Rough figures, taken from calculations and perturbed at random

baddeleyite-type HfO2, In at a site normally held by Hf next to substitutional In on the Hf site by approximate HSE06 -> binding energy for all-neutral constituents 1.84 eV